{"compound": "amorphous Si38Al36Y26 oxide", "method": "ML-DFT-r2SCAN", "remark": "a learned potential made the glass", "energy of formation [eV atom⁻¹]": -3.23}
{"compound": "a-Al₁₀.₄Si₁₀Ta₉.₇Ti₃.₃O₆₆.₆", "method": "ML-DFT-r2SCAN", "remark": "a learned potential made the glass", "energy of formation [eV atom⁻¹]": -2.99}
{"compound": "a-Al₂₉.₀₁Ge₈.₄Ti₀.₇₆O₆₁.₈₃", "method": "ML-DFT-r2SCAN", "remark": "a learned potential made the glass", "energy of formation [eV atom⁻¹]": -2.87}
{"compound": "amorphous Si49Sr34Ta17 oxide", "method": "ML-DFT-r2SCAN", "remark": "a learned potential made the glass", "energy of formation [eV atom⁻¹]": -3.09}
{"compound": "amorphous Si72La19Sc9 oxynitride with 23% N", "method": "ML-DFT-r2SCAN", "remark": "a learned potential made the glass", "energy of formation [eV atom⁻¹]": -2.66}
{"compound": "a-Si₃₃.₇Sr₄.₂O₄₃.₅N₁₈.₇", "method": "ML-DFT-r2SCAN", "remark": "a learned potential made the glass", "energy of formation [eV atom⁻¹]": -2.32}
{"compound": "amorphous 85.4SiO2–12.4Ta2O5–2.2MgO (mol%)", "method": "ML-DFT-r2SCAN", "remark": "a learned potential made the glass", "energy of formation [eV atom⁻¹]": -2.92}
{"compound": "amorphous gallium-silicon-tellurium-sulfur (7 at.% Ga, 22 at.% Si, 7 at.% Te and 64 at.% S)", "method": "ML-r²SCAN+D3", "remark": "a learned potential made the glass", "energy of formation [eV atom⁻¹]": -0.48}
{"compound": "a-Mg₁₈.₅Ta₁₁.₉La₆.₂Si₁.₉O₆₁.₅", "method": "ML-DFT-r2SCAN", "remark": "a learned potential made the glass", "energy of formation [eV atom⁻¹]": -3.08}
{"compound": "a-Si₂₁.₁La₁₃Y₃O₅₆.₇N₆.₃", "method": "ML-DFT-r2SCAN", "remark": "a learned potential made the glass", "energy of formation [eV atom⁻¹]": -3.10}
{"compound": "amorphous gallium-germanium-tellurium-sulfur (13 at.% Ga, 58 at.% Ge, 8 at.% Te and 21 at.% S)", "method": "ML-r²SCAN+D3", "remark": "a learned potential made the glass", "energy of formation [eV atom⁻¹]": -0.15}
{"compound": "amorphous gallium-germanium-silicon-tellurium (5 at.% Ga, 9 at.% Ge, 20 at.% Si and 66 at.% Te)", "method": "ML-r²SCAN+D3", "remark": "a learned potential made the glass", "energy of formation [eV atom⁻¹]": 0.01}